Machine-learning estimates for real and hypothetical materials.

With an ML model of the study of adsorption in HSE06+D4 (starting from r²SCAN's structures), we obtain for the W4Cr5(110) surface [I4/mmm] an adsorption energy E_ads of OH calculated using HSE06 with the D4 dispersion correction of -1.79 eV. With an ML model of the study of adsorption in HSE06+D4 (starting from r²SCAN's structures), we obtain for the KHf2TiN4(10-2) surface [Pm] an E_ads(N) from HSE06+D4 of 0.29 eV.